Estimates for ideal, clean interfaces

## Y$_2$SiO$_5$($\bar{1}$11) with a Nb(110) overlayer
ML-r2SCAN+rVV10 results
remark: this method failed a lab check: a work of adhesion's change between two substrates
interfacial work of separation: 1.5 J m⁻²

## tetragonal BaMoO$_4$(101) grown on wurtzite-derived Mg$_2$PN$_3$(100)
ML-r2SCAN+rVV10 results
interfacial work of separation: 1.1 J m⁻²

## tetragonal TiAl(001) grown on monoclinic TaSe$_3$(001)
ML-r2SCAN+rVV10 results
interfacial work of separation: 3.38 J m⁻²

## cubic FeNi$_3$(100) grown on orthorhombic MgTi$_2$O$_5$(110)
ML-r2SCAN+rVV10 results
remark: this method failed a lab check: work of separation
interfacial work of separation: 1.7 J m⁻²